{"formula": "Sn₂SI₂", "sg": "P-3m1, No. 164", "xc": "ML-r2SCAN+rVV10", "mean electron effective mass [m_e]": 0.28}
{"formula": "MgVAs₂O₇", "sg": "C2, No. 5", "xc": "ML-r2SCAN+U", "mean electron effective mass [m_e]": 0.85}
{"formula": "K2CdGeTe4", "sg": "I-42m", "xc": "ML-r2SCAN+rVV10", "mean electron effective mass [m_e]": 0.33}
{"formula": "MgBi₂O₄", "sg": "Fd-3m, No. 227", "xc": "ML-r2SCAN+U", "mean electron effective mass [m_e]": 0.59}
{"formula": "V₄Rh₅As₅", "sg": "I-4, No. 82", "xc": "ML-r²SCAN", "mean electron effective mass [m_e]": 0.94}
{"formula": "C₁₃H₁₁BrF₃NO₄", "sg": "P-1, No. 2", "xc": "ML-r2SCAN+rVV10", "mean electron effective mass [m_e]": 9.8}
{"formula": "Ba3TaPO4", "sg": "Cm", "xc": "ML-r²SCAN", "mean electron effective mass [m_e]": 1.02}
{"formula": "Sc₂MoN₄", "sg": "Pmma, No. 51", "xc": "ML-r²SCAN", "mean electron effective mass [m_e]": 0.70}
{"formula": "Ra₂ScPb₄O₉", "sg": "Pc, No. 7", "xc": "ML-r2SCAN+rVV10", "mean electron effective mass [m_e]": 0.82}
{"formula": "Zr₂CoIrSb₂", "sg": "I-42d, No. 122", "xc": "ML-r²SCAN", "mean electron effective mass [m_e]": 1.67}
{"formula": "K₆ClBr₅", "sg": "Pmc2₁, No. 26", "xc": "ML-r2SCAN+rVV10", "mean electron effective mass [m_e]": 0.40}
{"formula": "Li₆PuNbRhO₁₂", "sg": "P-1, No. 2", "xc": "ML-r2SCAN+U", "mean electron effective mass [m_e]": 10.6}
{"formula": "Cs₂PuBr₄F₂", "sg": "C2/m, No. 12", "xc": "ML-r2SCAN+rVV10", "mean electron effective mass [m_e]": 30}
{"formula": "Lu₆TeO₁₂", "sg": "R-3, No. 148", "xc": "ML-r²SCAN", "mean electron effective mass [m_e]": 0.62}
{"formula": "LuYO₃", "sg": "R-3, No. 148", "xc": "ML-r²SCAN", "mean electron effective mass [m_e]": 0.47}
{"formula": "Cs₂RbCuWSeS₄", "sg": "P2₁/m, No. 11", "xc": "ML-r²SCAN", "mean electron effective mass [m_e]": 2.8}
{"formula": "Ra2CaHfMo3O14", "sg": "P1", "xc": "ML-r²SCAN", "mean electron effective mass [m_e]": 5.2}
{"formula": "NaCa₃TaO₆", "sg": "R-3c, No. 167", "xc": "ML-r²SCAN", "mean electron effective mass [m_e]": 1.56}
{"formula": "Si₁₆H₂₀MnN₈Pt₆", "sg": "P-1, No. 2", "xc": "ML-r2SCAN+rVV10", "mean electron effective mass [m_e]": 1.03}
{"formula": "CsHICl", "sg": "Pm, No. 6", "xc": "ML-r2SCAN+rVV10", "mean electron effective mass [m_e]": 0.43}
{"formula": "YSiTe3", "sg": "P-1", "xc": "ML-r2SCAN+rVV10", "mean electron effective mass [m_e]": 0.65}
{"formula": "K2ReN3", "sg": "Cmc21", "xc": "ML-r²SCAN", "mean electron effective mass [m_e]": 1.24}
{"formula": "Rb6V19O21F17", "sg": "P1", "xc": "ML-r2SCAN+U", "mean electron effective mass [m_e]": 13.3}
{"formula": "Sr₃Nb₂O₈", "sg": "R-3, No. 148", "xc": "ML-r²SCAN", "mean electron effective mass [m_e]": 1.31}